Throughout this document, values are a machine-learned model's estimates of what the named functional would produce, not calculations or measurements. Some random noise has been added.

For the E_b for neutral pair from neutral constituents (positive means attraction) of a Ga–As defect pair (GaMg–AsO) in B1 MgO, ML-predicted HSE06 yields about 5.10 eV.
Density functional theory with ML-predicted HSE06 puts the binding energy E_b for neutral pair from neutral constituents (positive if bound) for the vacancy-Se pair (V_O–Se_O) in hexagonal lanthanum sesquioxide at 0.1 eV.
Density functional theory with ML-predicted HSE06 puts the binding energy (positive if they attract) (between neutral defects) for Pd_i-Ru_i in α-quartz GeO2 (P3_121) at 1.20 eV.
The Eb (neutral pair from neutral constituents, energy released on pairing) obtained with ML-predicted HSE06 for oxygen-site fluorine next to interstitial tantalum in tetragonal STO (I4/mcm, no. 140) is about -0.1 eV.
The predicted pairing energy (isolated neutral defects minus neutral pair, positive if bound) for the nearest-neighbour configuration of Mg occupying one W site and Se at a site normally held by S in ML WS2, using ML-predicted HSE06, is 0.55 eV.
Turning to a vacancy of Zn next to Si on Zn's site in zinc-blende ZnS (F-43m), the ML-predicted HSE06 complex binding energy for neutral defects (isolated defects minus complex) amounts to 4.64 eV.
The value we adopt for the ML-predicted HSE06 binding energy E_b (isolated defects minus complex) for neutral pair from neutral constituents of a vacancy of Sc next to interstitial H in cubic Sc2O3 (Ia-3) is about 5.02 eV.
ML-predicted HSE06 complex binding energy for neutral defects (energy cost of separating the pair) for the complex formed by a B atom occupying a Ga lattice site and interstitial F in zinc-blende gallium arsenide (F-43m): 0.1 eV.
ML-predicted HSE06 | substitutional Br on the N site next to a Fe interstitial in boron nitride (F-43m) | binding energy (energy released on pairing) for neutral defects | -0.6 eV
For a system consisting of ML WS2 with the Ru adatom sitting right next to a single P atom replacing S, the ML-predicted HSE06 pair stabilization energy (energy saved by combining two neutral defects into a neutral complex) is 2.6 eV.
We consider the Scᵢ-Te(O) associate in monoclinic ZrO₂ (P2₁/c, No. 14), for which the ML-predicted HSE06 binding energy Eb for neutral pair from neutral constituents (positive if bound) is about 0.3 eV.
Based on ML-predicted HSE06, the pairing energy (neutral pair from neutral constituents, positive means attraction) for B on Si's site next to interstitial S in HfSiO4 (I41/amd) is estimated at about 3.10 eV.
ML-predicted HSE06 binding energy (positive if they attract) (between neutral defects) for the complex formed by a W interstitial defect and Sn on the Al site in theta-alumina: 0.1 eV.
For the association energy (energy cost of separating the pair) for neutral pair from neutral constituents for a defect pair of a Si substitutional on Ga and a C substitutional on Sb in gallium(III) antimonide, the ML-predicted HSE06 value is 0.90 eV.
Applied to Ag on Al's site next to As on O's site in rhombohedral LaAlO3 (R-3c), ML-predicted HSE06 gives the binding energy (positive if they attract) (between neutral defects) as 0.90 eV.
